Estimated by a model fitted to DFT

SmSI(0001)/GaP(111)A interface by ML-predicted r2SCAN+rVV10 => work per unit area to separate the interface into two free surfaces 0.3 J m-2
Pd13Te3(100)/Cs(100) interface by ML-predicted r2SCAN+rVV10 => work per unit area to separate the interface into two free surfaces 1.4 J m-2